A fitted model's guesses for real and hypothetical materials

According to ML-DFT-r2SCAN, Mn3Cd on amorphous SiO2 (remark: a learned potential made the glass; this method failed a lab check) has a Φ<sub>m</sub>,eff of 3.94 eV.
According to ML-DFT-r2SCAN, a crystalline IrRu gate electrode on Al<sub>2</sub>O<sub>3</sub> (remark: a learned potential made the glass; this method failed a lab check) has a Φ<sub>m</sub>,eff of 5.07 eV.
At the ML-DFT-r2SCAN level, a W<sub>3</sub>Zn gate electrode on ZrO<sub>2</sub> (remark: a learned potential made the glass; this method failed a lab check) shows a Φ<sub>m</sub>,eff of 4.04 eV.
At the ML-DFT-r2SCAN level, Cu3Sc on amorphous SiO2 (remark: a learned potential made the glass; this method failed a lab check) shows a Φ<sub>m</sub>,eff of 3.64 eV.
At the ML-DFT-r2SCAN level, a crystalline HfZrC<sub>2</sub> gate electrode on Al<sub>2</sub>O<sub>3</sub>, with 4.5 O/nm² at the interface (remark: a learned potential made the glass; this method failed a lab check) shows a Φ<sub>m</sub>,eff of 3.64 eV.
At the ML-DFT-r2SCAN level, a crystalline Nb<sub>3</sub>WC<sub>4</sub> gate electrode on Al<sub>2</sub>O<sub>3</sub>, with 2 O/nm² at the interface (remark: a learned potential made the glass; this method failed a lab check) shows a Φ<sub>m</sub>,eff of 5.12 eV.
According to ML-DFT-r2SCAN, crystalline Mo3ZrN4 on amorphous HfSiO4 (remark: a learned potential made the glass; this method failed a lab check) has a Φ<sub>m</sub>,eff of 3.93 eV.
At the ML-DFT-r2SCAN level, Si on amorphous Al2O3 (remark: a learned potential made the glass; this method failed a lab check) shows a Φ<sub>m</sub>,eff of 3.90 eV.
According to ML-DFT-r2SCAN, a crystalline VAlC<sub>2</sub> gate electrode on ZrO<sub>2</sub> (remark: a learned potential made the glass; this method failed a lab check) has a Φ<sub>m</sub>,eff of 3.72 eV.
At the ML-DFT-r2SCAN level, Sr3W on amorphous ZrO2 (remark: a learned potential made the glass; this method failed a lab check) shows a Φ<sub>m</sub>,eff of 3.55 eV.
At the ML-DFT-r2SCAN level, a Ta<sub>3</sub>Ru gate electrode on ZrO<sub>2</sub> (remark: a learned potential made the glass; this method failed a lab check) shows a Φ<sub>m</sub>,eff of 3.96 eV.
At the ML-DFT-r2SCAN level, an Ir<sub>3</sub>Ba gate electrode on SiO<sub>2</sub> (remark: a learned potential made the glass; this method failed a lab check) shows a Φ<sub>m</sub>,eff of 3.03 eV.